Surrogate-model predictions

ML-HSE06 gives As on O's site next to Sc on Hf's site in monoclinic HfO2 in P21/c (remark: shallow levels aren't counted) a transition level below conduction band (+6/+4) of 4.58 eV.
estimated HSE06 gives the Cr-C pair (Cr_i–C_i) in diamond (C) (remark: shallow levels aren't counted) a transition level below conduction band (0/-1) of 0.82 eV.